Machine-learning estimates, not calculations

formula; theory; remark; work of separation [J/m^2]
orthorhombic Na3AgO2(110) on rock-salt MgO(100); ML-estimated r2SCAN+rVV10; -; 0.89
Be(0001) on CdF2(110) (fluorite structure); ML-estimated r2SCAN+rVV10; this method failed a lab check: a work of adhesion's change between two substrates; 1.3
β-Mo2N(100) on tetragonal BaNb4O6(100); ML-estimated r2SCAN+rVV10; -; 4.51
cubic YN(100) on cubic RbBr(100); ML-estimated r2SCAN+rVV10; -; 0.31
oP10-CrB4(101) on trigonal BaMg2P2(0001); ML-estimated r2SCAN+rVV10; this method failed a lab check: work of separation; 1.36
orthorhombic ZrGeTe4(010) on orthorhombic CuSbS2(001); ML-estimated r2SCAN+rVV10; -; 0.24
hexagonal Li3P(10-10) on tetragonal FeGa3(111); ML-estimated r2SCAN+rVV10; -; 1.22
hexagonal NbN(10-10) on cubic Sc3InN(110); ML-estimated r2SCAN+rVV10; -; 2.45
Pm-3n Nb3Sn(100) on Ia-3 In2O3(100); ML-estimated r2SCAN+rVV10; this method failed a lab check: work of separation; 3.57
I4/mmm HfH2(101) on P63/mmc Sm(0001); ML-estimated r2SCAN+rVV10; -; 2.12
I4/mmm Rb2CaH4(001) on F-43m BP(100); ML-estimated r2SCAN+rVV10; -; 1.46
cubic LiBr(100) on zinc-blende ZnTe(100); ML-estimated r2SCAN+rVV10; -; 0.24
I4/m Nb21S8(100) on P6/mmm ThIr5(10-10); ML-estimated r2SCAN+rVV10; -; 4.25
A15 Nb3Au(100) on monoclinic TaSb2(20-1); ML-estimated r2SCAN+rVV10; -; 2.66
monoclinic ZrO2(11-1) on rhombohedral AgInO2(01-12); ML-estimated r2SCAN+rVV10; -; 1.46
rock-salt ThP(100) on cubic CdSe(100); ML-estimated r2SCAN+rVV10; this method failed a lab check: work of separation; 1.29